Rough figures, taken from calculations and perturbed at random.

The approximate r²SCAN+rVV10 with HSE06 band edges value of the valence band offset (bottom layer relative to the top layer) for the 2D heterostructure PbBi2Te4/SnS2 (remark: this method failed a lab check: barrier for holes) is about -1.16 eV.
For the valence band offset (bottom layer relative to the top layer) for the 2D heterostructure MoTe2/ZrS3 (remark: this method failed a lab check: barrier for holes), the approximate r²SCAN+rVV10 with HSE06 band edges value is -1.3 eV.
In the case of TeO2 on SnS2 (remark: this method failed a lab check: barrier for holes), the valence band offset (bottom layer relative to the top layer) from approximate r²SCAN+rVV10 with HSE06 band edges is -0.35 eV.
Within approximate r²SCAN+rVV10 with HSE06 band edges, the valence band offset (bottom layer relative to the top layer) for the 2D heterostructure PbI2/SiH (remark: this method failed a lab check: barrier for holes) comes to 1.0 eV.
We consider the 2D heterostructure HfSeS/HfS2 (remark: this method failed a lab check: barrier for holes), for which the approximate r²SCAN+rVV10 with HSE06 band edges valence band offset (bottom layer relative to the top layer) is about -0.89 eV.
For the valence band offset (bottom layer relative to the top layer) of BiTeI on BiTeCl (remark: this method failed a lab check: barrier for holes), approximate r²SCAN+rVV10 with HSE06 band edges yields -0.72 eV.
The approximate r²SCAN+rVV10 with HSE06 band edges functional places the valence band offset (bottom layer relative to the top layer) for the 2D heterostructure LaOBr/GeBi2Te4 (remark: this method failed a lab check: barrier for holes) at about 2.95 eV.
For the 2D heterostructure BN/HfSe2 (remark: this method failed a lab check: barrier for holes), the approximate r²SCAN+rVV10 with HSE06 band edges valence band offset (bottom layer relative to the top layer) is about 0.74 eV.
The valence band offset (bottom layer relative to the top layer) obtained with approximate r²SCAN+rVV10 with HSE06 band edges for BiOCl on antimonene (remark: this method failed a lab check: barrier for holes) is 3.39 eV.
